Predictions of a model fitted to DFT for possibly hypothetical materials

When amorphous As26Se13Si29Te32 is calculated with ML-r²SCAN (remark: a learned potential made the glass), the static relative permittivity ε_r is 11.5.